Surrogate-model predictions

According to surrogate r2SCAN+rVV10, a R-3m Ti5Al2C3(0001)/Pn-3m cuprous oxide (111) junction (remark: this method failed a lab check: work of separation) has an interfacial work of separation of 5.3 J m⁻². According to surrogate r2SCAN+rVV10, a R3c bismuth ferrite (11-20)/Fm-3m lithium sulfide (110) junction has an interfacial work of separation of 1.5 J m⁻².